GaRhSi (No. 12); ML-r²SCAN; predicted energy band gap 0.00 eV
glassy Te46Ga43Se11; ML-r²SCAN (remark: a learned potential made the glass); εs 15.0
Ba2SiSb6 (No. 11); ML-r2SCAN+rVV10 (remark: without LO-TO splitting); top zone-centre optical mode 313 cm^-1
PdCsCl4 (No. 15); ML-HSE; predicted energy band gap 1.51 eV
glassy Hf0.66Ti0.34O1.77N0.15; ML-r2SCAN+rVV10 (remark: a learned potential made the glass); density 7.86 g/cm3
Nb2W2O11 (I212121); ML-r²SCAN; ε_elec from r2SCAN 4.96
a-Fe81Ta19; ML-r²SCAN (remark: a learned potential made the glass; the modulus is about 15% above a fully relaxed glass's); Young's modulus 151 GPa
AsNb2SiN (No. 63), (130) surface plane; ML-RPBE; RPBE adsorption energy of H -0.47 eV
glassy SnO2-Ga2O3-TeO2 (molar ratio 78.3:8.7:13); ML-r2SCAN+rVV10 (remark: a learned potential made the glass); density 6.25 g/cm3
TlMgF5 (No. 14), neutral F vacancy (V_{F}), under fluorine-rich conditions; ML-r2SCAN+U; formation energy 3.05 eV
TiNiSi-type SnPdLa, pair of La_Pd and Pd_La antisite defects, charge: 0; ML-r²SCAN; formation energy of a close antisite pair 2.62 eV
Al6ZnNi2Ti3 (No. 123), (102) surface plane; ML-RPBE; RPBE adsorption energy of H -0.70 eV
Au2CuTi5 (No. 123), (104) surface plane; ML-RPBE; RPBE adsorption energy of S -3.33 eV
glassy SiO2-Al2O3-B2O3 (molar ratio 85.1:10.3:4.6); ML-r2SCAN+rVV10 (remark: a learned potential made the glass); density 2.25 g/cm3
Zn5In5GaS10O4 (P-1); ML-GW (G₀W₀@r2SCAN); predicted energy band gap 2.61 eV
Ni(001) on RhSi(001) (FeSi structure); ML-r2SCAN+rVV10 (remark: this method failed a lab check); interface separation energy 4.02 J m⁻²
a-SiO2/a-HfO2 (oxide layer: 75% Ac + 25% Ti); ML-r²SCAN (remark: a learned potential made the glass; this method failed a lab check; the HfO2 is largely crystalline); ΔVth -0.493 V
W3ZrK2O12 (No. 166), at 300 kelvin; ML-r²SCAN; kL (no isotope scattering) 1.75 W m⁻¹ K⁻¹
SrLaCuN2 (Cmcm), (021) surface, from the bulk band edges; ML-HSE; IP 2.50 eV
ZrB2/Si(100) interface, with Zr segregated at the interface; ML-r²SCAN; interface energy E_int 1.46 J m⁻²
BaClF5 (No. 11); ML-r²SCAN (remark: without LO-TO splitting); top zone-centre optical mode 634 cm^-1
Ni4Ge6P15Br5 (P1); ML-r²SCAN; ΔHf -0.28 eV/atom
PdSmKO3 (No. 12); ML-r²SCAN; clamped-ion dielectric permittivity ε(∞) 4.94
1L-BiOI contacted by Tl(10-10); ML-r2SCAN+rVV10; Wad (unrelaxed) 0.32 J m⁻²
Sr0.5Pb0.5TiO3/LaAl0.5In0.5O3, (001) orientation, at the in-plane lattice constant of KTaO3; an ML model of a dielectric-dependent hybrid + spin-orbit coupling (remark: this method failed a lab check); Ev(Sr0.5Pb0.5TiO3) - Ev(LaAl0.5In0.5O3) 1.09 eV
Ru4Lu4Sr7KO24 (No. 215), neutral O vacancy (V_{O}), under oxygen-rich conditions; ML-r²SCAN; formation energy 2.19 eV
Au(001) on AlF3(11−20) (rhombohedral trifluoride structure); ML-r2SCAN+rVV10 with HSE06 band edges; φBn 1.99 eV
Li2Cd2SbP (P4/nmm), temperature: 300; ML-r²SCAN; lattice contribution to the thermal conductivity at 300 K (directional average, single isotope per element, r2SCAN + BTE) 1.50 W m⁻¹ K⁻¹
PrYbS3 (Cmcm), (010) surface; ML-r²SCAN; surface energy γ 0.73 J m⁻²
La2Ba2O5 (No. 64), (131) surface plane; ML-r²SCAN; IP 3.81 eV
HfRb2O3 (No. 36); ML-r²SCAN; lattice contribution to the thermal conductivity at 300 K (directional average, single isotope per element, r2SCAN + BTE) 1.54 W m⁻¹ K⁻¹
a-Co59B21Nb11Zr9; ML-r²SCAN (remark: a learned potential made the glass); formation energy per atom (E_form) -0.10 eV/atom